Estimated by a model fitted to DFT

Crystal, Symmetry, System, Method, Remark, Result
monoclinic ZrO2, -, complex of a single W atom replacing Zr and Sc at a site normally held by Zr at nearest-neighbour separation, surrogate HSE06, shallow levels aren't counted, ε(+1/0) referenced to the valence band edge 3.16 eV
Cu2O, Pn-3m, Sn_Cu substitution beside B replacing a Cu atom, ML-predicted HSE06, shallow levels aren't counted, transition level below conduction band (0/-1) 0.13 eV